Neural-network predictions.

We ran ML-r2SCAN+U+rVV10 on Rb₂CoAs₄ in P2₁/m (remark: without LO-TO splitting) and found that its highest zone-center phonon is 304 cm-1.